Surrogate-model predictions.

When MnInAl2 (P4_2/mnm, no. 136) is calculated with ML-r2SCAN, the crystal density is 5.10 g/cm3.
We ran ML-r2SCAN on Pd14SrAu (Amm2) and found that its net magnetization is 0.277 μB/atom.
When Y6Sc4Ti5Ga12Tc8Pt15 (Amm2, no. 38) is calculated with ML-r2SCAN, the universal anisotropic index is 0.157.
When Cr3Mo3O8 (R3m) is calculated with ML-r2SCAN, the energetic preference for ferromagnetism over the lowest-lying alternative ordering is -208 meV per magnetic atom.
We ran ML-r2SCAN on Sc3NiSn2 (P-3m1, no. 164) and found that its single-crystal elastic constant C33 is 159 GPa.
When FrBiO2 (C2/c, no. 15) is calculated with ML-HSE06, the reflectance in the transparent region below the gap is 0.096.
We ran ML-r2SCAN+rVV10 with HSE06 band edges on R-3 ZnPtF6(01-12) on Cmcm CaPtO3(110) and found that its conduction band discontinuity ΔE_c (positive if higher in the film) is -0.76 eV.
We ran ML-r2SCAN+rVV10 on Rb2SrNpS4 (P2/m, no. 10) and found that its CB1–CB2 separation within the CBM spin channel is 0.03 eV.